Q: What does ML-r2SCAN+rVV10 give for K2CaThSe4 (P2/m)?
A: The hole effective mass mp* is 1.26 m0.